Formula  Symmetry  Case  Method  Result
(001) Co1 Fe1 V6 surface  C2/m, no. 12  -  ML-r2SCAN  r²SCAN adsorption energy of H$_2$O -0.9 eV
(10$\bar{1}$4) As8 Sc3 Y5 surface  R$\bar{3}$m, no. 166  -  an ML model of the study of adsorption in HSE06+D4 (starting from r²SCAN's structures)  energy of adsorption of nitrogen from D4-corrected HSE06 0.7 eV
scandium antimonide (ScSb)  P6$_3$/mmc, no. 194  (20$\bar{2}$1) slab  ML-BEEF-vdW, on RPBE's structures  ΔE$_{ads}$ of Cl* (DFT, BEEF-vdW) -2.0 eV
(311) Bi5 O2 Sb1 surface  C2/c, no. 15  -  ML-RPBE  E$_{ads}$(H) from RPBE 0.1 eV
Mn4CrS8  R-3m  (01-18) surface  an ML model of the study of adsorption in HSE06 (starting from r²SCAN's structures)  energy of adsorption of CO from the Heyd–Scuseria–Ernzerhof (HSE06) functional -0.6 eV
(010) Cd1 K2 Se1 Si1 Te3 surface  Cm, no. 8  -  an ML model of the study of adsorption in HSE06 (starting from r²SCAN+rVV10's structures)  DFT-HSE06 adsorption energy of atomic oxygen 0.7 eV
strontium sulphide (SrS)  F$\bar{4}$3m, no. 216  (211) slab  an ML model of the study of adsorption in HSE06 (starting from r²SCAN's structures)  DFT-HSE06 adsorption energy of atomic sulfur 0.0 eV
(100) rock-salt boron nitride surface  -  -  ML-RPBE  E$_{ads}$(O) from RPBE 1.5 eV
(110) Mn1 Nb1 Ta1 W1 surface  P4mm, no. 99  -  ML-RPBE  E$_{ads}$(S) from RPBE -3.0 eV
(010) N5 Rb1 Ta3 surface  Cmcm, no. 63  -  ML-r2SCAN  H adsorption energy (r2SCAN) -0.3 eV
Y3Se4  I-43d  (100) surface  ML-RPBE  E$_{ads}$(C) from RPBE 2.6 eV
(111) Co1 Ni1 Pd1 Zn1 surface  Fm$\bar{3}$m, no. 225  -  an ML model of the study of adsorption in HSE06+D4 (starting from r²SCAN's structures)  energy of adsorption of oxygen from D4-corrected HSE06 0.2 eV